Estimates for ideal, clean interfaces

| Compound | Functional | Remark | Result |
|---|---|---|---|
| B2 YAg(100)/tetragonal Mo₅Ge₃(100) interface | ML-predicted r²SCAN+rVV10 | - | interface separation energy 2.96 J/m² |
| bcc Na(100)/tetragonal V₈N(110) interface | ML-predicted r²SCAN+rVV10 | - | interface separation energy 1.24 J/m² |
| Pb(111)/tungsten carbide-structured MoC(101̄0) interface | ML-predicted r²SCAN+rVV10 | this method has passed no lab check, and failed one on pairs that react | work of interfacial separation per unit area 1.61 J/m² |
| L12 VRh₃(110)/hexagonal TlInS₂(0001) interface | ML-predicted r²SCAN+rVV10 | this method failed a lab check: work of separation | interface separation energy 1.85 J/m² |
| R-3m CdCN2(01-12) on Cmc21 Bi2SiO5(100) | ML-predicted r²SCAN+rVV10 | - | interface separation energy 0.88 J/m² |
| tetragonal LiOH(001)/hexagonal GaN(101̄0) interface | ML-predicted r²SCAN+rVV10 | - | interface separation energy 0.79 J/m² |
| Fm-3m Rh2P(110) on F-43m ZnS(100) | ML-predicted r²SCAN+rVV10 | this method failed a lab check: work of separation | interface separation energy 1.44 J/m² |
| Pbam Ru5Si3(110) on F-43m YNiSb(110) | ML-predicted r²SCAN+rVV10 | this method failed a lab check: work of separation | interface separation energy 2.81 J/m² |